Properties predicted by machine learning:

Calculations on rhombohedral Bi₃Se₄(0001)/scheelite-type CaZnF₄(112) with ML-r²SCAN+rVV10 (remark: this method failed a lab check) yield an interfacial work of separation of 0.3 J/m2.

Calculations on Pna21 LiB3O5(100) on Fm-3m NaCl(100), fit 3 with ML-r²SCAN+rVV10 (remark: this method failed a lab check) yield an interfacial work of separation of 0.4 J/m2.

Calculations on P63/mmc Tm(10-10) on P-6m2 WC(10-10) with ML-r²SCAN+rVV10 (remark: this method failed a lab check) yield an interfacial work of separation of 4.2 J/m2.

With ML-r²SCAN+rVV10, we obtain for TaN(101̄0) [P6̄2m]/rhombohedral Bi₂Te₃(0001) (remark: this method failed a lab check) an interfacial work of separation of 1.6 J/m2.

Calculations on hexagonal MoSe₂(0001)/monoclinic Y₂GeO₅(201̄) with ML-r²SCAN+rVV10 (remark: this method failed a lab check) yield an interfacial work of separation of 0.4 J/m2.

With ML-r²SCAN+rVV10, we obtain for Pnma SrHfO3(010) on Pm-3m RbCaF3(100) (remark: this method failed a lab check) an interfacial work of separation of 2.0 J/m2.

Calculations on cubic La₂Hf₂O₇(110)/rhombohedral Fe₂O₃(0001) with ML-r²SCAN+rVV10 (remark: this method failed a lab check) yield an interfacial work of separation of 1.6 J/m2.

Calculations on Cmcm Zr3AlN(010) on R3m GeTe(11-20) with ML-r²SCAN+rVV10 (remark: this method failed a lab check) yield an interfacial work of separation of 3.1 J/m2.

With ML-r²SCAN+rVV10, we obtain for cubic LaZn(110)/bcc W(110) (remark: this method failed a lab check) an interfacial work of separation of 3.3 J/m2.

With ML-r²SCAN+rVV10, we obtain for cubic BaF₂(111)/cubic Si(100), lattice match 3 (remark: this method failed a lab check) an interfacial work of separation of 0.7 J/m2.

With ML-r²SCAN+rVV10, we obtain for P2/c MgWO4(010) on Fm-3m KF(100) (remark: this method failed a lab check) an interfacial work of separation of 0.6 J/m2.

Calculations on ε-GaSe(0001)/rock-salt MgO(100) with ML-r²SCAN+rVV10 (remark: this method failed a lab check) yield an interfacial work of separation of 0.3 J/m2.